Task: estimate the ML-r²SCAN result for CoNiPt₄ [P4/mmm, tetragonal].
Answer: ρ 18 g/cm³